Surrogate-model predictions

Ca₃AsN(100)/RbLaS₂(101̄4) by estimated r²SCAN+rVV10 => work of separation 0.49 J m⁻²
tetragonal ZnGa$_{2}$Se$_{4}$ (001) with a tetragonal YSi$_{2}$ (101) overlayer by estimated r²SCAN+rVV10 (remark: this method failed a lab check: work of separation) => work of separation 1.84 J m⁻²
orthorhombic La$_{3}$TaO$_{7}$ (001) with a cubic Ir$_{2}$P (110) overlayer by estimated r²SCAN+rVV10 (remark: this method failed a lab check: work of separation) => work of separation 1.73 J m⁻²
R-3m Ti5Al2C3(0001) on Fm-3m Pt(111) by estimated r²SCAN+rVV10 => work of separation 6 J m⁻²